## C10H12CdY4O4 in P-1, no. 2
ML-r²SCAN+rVV10 results
estimated volumetric deformation potential of the energy gap: 1.6 eV

## MgMo2O5 in Cmcm, no. 63
ML-r²SCAN+U results
estimated volumetric deformation potential of the energy gap: 1.3 eV

## Ba2GaO3F in P4/nmm, no. 129
ML-r2SCAN meta-GGA results
estimated volumetric deformation potential of the energy gap: -5.9 eV

## Ga2Pt2O7 in P-1, no. 2
ML-r2SCAN meta-GGA results
estimated volumetric deformation potential of the energy gap: -4.2 eV

## InCrF6 in R-3, no. 148
ML-r2SCAN meta-GGA results
estimated volumetric deformation potential of the energy gap: -1.2 eV

## BaAl2Se4 in Cccm, no. 66
ML-r²SCAN+rVV10 results
estimated volumetric deformation potential of the energy gap: 0.8 eV

## Ac6TiGe2Se14 in P3, no. 143
ML-r2SCAN meta-GGA results
estimated volumetric deformation potential of the energy gap: 0.8 eV

## Li3MgO4 in Pmn2_1, no. 31
ML-r²SCAN+U results
estimated volumetric deformation potential of the energy gap: 0.4 eV

## AcIn5GeSeS5 in P1, no. 1
ML-r2SCAN meta-GGA results
estimated volumetric deformation potential of the energy gap: 1.4 eV

## TiNi2S4 in P2_1/m, no. 11
ML-r2SCAN meta-GGA results
estimated volumetric deformation potential of the energy gap: 1.2 eV

## Ga8H10F2MnN4O2 in C2/c, no. 15
ML-r²SCAN+rVV10 results
estimated volumetric deformation potential of the energy gap: -1.0 eV

## Sc3GaS6 in Cmc2_1, no. 36
ML-r2SCAN meta-GGA results
estimated volumetric deformation potential of the energy gap: 1.8 eV

## Ca4Mg6Si5S20 in I-42m, no. 121
ML-r²SCAN+rVV10 results
estimated volumetric deformation potential of the energy gap: 0.8 eV

## ScO(OH) (scandium oxyhydroxide) in Cmc2_1, no. 36
ML-r²SCAN+U+rVV10 results
estimated volumetric deformation potential of the energy gap: -0.7 eV

## Mg2SnTe2S2O10 in Cc, no. 9
ML-r2SCAN meta-GGA results
estimated volumetric deformation potential of the energy gap: 1.2 eV

## RbCu3S2 in C2/m, no. 12
ML-r2SCAN meta-GGA results
estimated volumetric deformation potential of the energy gap: -1.8 eV